The numbers that follow are not calculations or measurements: all are machine-learned estimates of what the specified method would give. Some random noise has been added.

For interstitial Cu at the Si(001) face beneath a layer of Ta2AlC (remark: an idealized interface), we find the ML-predicted r2SCAN dopant segregation energy (best interface site relative to the semiconductor interior, negative if the interface is preferred) to be -2.2 eV.
When interstitial B placed at the Gd3Si5-on-SiGe(110) interface (remark: an idealized interface) is treated with ML-predicted r2SCAN, the segregation energy (energy change on moving the dopant from inside the semiconductor to its most stable interface site) is -4.44 eV.
Using ML-predicted r2SCAN, we find that the interfacial segregation energy for C at a site normally held by Si at the interface between HfGe (FeB type) and SiGe(001) (remark: an idealized interface) is -1.3 eV.
At the ML-predicted r2SCAN level, the minimum segregation energy (interface minus semiconductor interior, at the most favourable site) for an interface between Er2Pt (relaxed from COD 1524412) and Si(001) containing a single W interstitial (remark: an idealized interface) is -2.40 eV.
For an interstitial Ag atom at an interface site in the amorphous TiO2/Si(001) stack (remark: an idealized interface; a learned potential made the glass), the interfacial segregation energy at the ML-predicted r2SCAN level of theory is -0.7 eV.
Based on ML-predicted r2SCAN, the segregation energy (energy change on moving the dopant from inside the semiconductor to its most stable interface site) for the O_i defect at the interface of SiGe(001) with an overlayer of Sn (white tin) (remark: an idealized interface) is estimated at -0.5 eV.
The ML-predicted r2SCAN prediction for the interfacial segregation energy of OsB2 (relaxed from COD 1510804) on Ge(001) with the In_Ge substitutional defect at the interface (remark: an idealized interface) is -0.9 eV.
Result for the Co_i defect in the interfacial region of PtGe2/Si(110) (remark: an idealized interface), ML-predicted r2SCAN level, segregation energy: about -1.5 eV.
For the segregation energy per dopant atom of interstitial Ti sitting between the Ir2Si film and the Si(111) surface (remark: an idealized interface), ML-predicted r2SCAN yields -2.8 eV.
The segregation energy per atom (most stable interface position minus a position inside the semiconductor) for the amorphous In0.9P0.1O1.6/Si(001) heterointerface hosting Nb at an interstitial site (remark: an idealized interface; a learned potential made the glass), according to ML-predicted r2SCAN, is about -0.2 eV.
According to ML-predicted r2SCAN, the dopant segregation energy (positive if the dopant prefers the semiconductor interior to every interface site) for S occupying one Si site located at the Si(111)/Rh2Si boundary (remark: an idealized interface) equals about -1.81 eV.
For the WC/Si(111) heterointerface hosting the Al_Si substitutional defect (remark: an idealized interface), the segregation energy (minimum dopant energy over interface sites minus its energy within the semiconductor) expected from ML-predicted r2SCAN is about -1.57 eV.
We report the ML-predicted r2SCAN best-site segregation energy (interface minus semiconductor interior) for the Al_i defect at the SiGe(001) face beneath a layer of CoSi2 (fluorite type) (remark: an idealized interface) as -3.1 eV.
Next is an interstitial N atom in the interfacial region of amorphous Sc0.9Al0.1O1.5/Si(001) (remark: an idealized interface; a learned potential made the glass), where ML-predicted r2SCAN puts the dopant segregation energy (best interface site relative to the semiconductor interior, negative if the interface is preferred) at about -2.3 eV.
Checked the ML-predicted r2SCAN segregation energy (best interface site versus semiconductor bulk, negative values favour pile-up) for the Sc3In/Si(110) interface with one S atom in place of a host Si atom (remark: an idealized interface) and got about -2.9 eV.
This section concerns the Y5Ge3/Si(111) heterointerface hosting Zn at an interstitial site (remark: an idealized interface), whose best-site segregation energy in ML-predicted r2SCAN is -1.6 eV.
For the segregation energy (minimum dopant energy over interface sites minus its energy within the semiconductor) for a single C interstitial located at the Ge(111)/Ti2Ga3 boundary (remark: an idealized interface), the ML-predicted r2SCAN value is -3.44 eV.
